Li$_3$GeSb$_3$Te$_7$ in R3m, no. 160 by ML-DFT-r2SCAN -> hole mass 0.4 m_e
CaCoO$_3$ in P2$_1$/m, no. 11 by ML-r2SCAN+U -> hole mass 4 m_e
Sn8SbCNO14F8 in P-1 by ML-r2SCAN+rVV10 -> hole mass 4 m_e
Cs2KNb3F12 in P-1 by ML-r2SCAN+U -> hole mass 12 m_e